Estimates from a network trained on simulations (not first-principles results)

When interstitial F in PbRaF6 (space group #148) (in the growth that favours it most) is calculated with ML-r2SCAN with HSE06 band edges (remark: further charges may be stable), the midgap formation energy is 1.90 eV.